Estimates, from a fitted model

TePdO4's ML-estimated formation enthalpy is -0.88 eV atom⁻¹.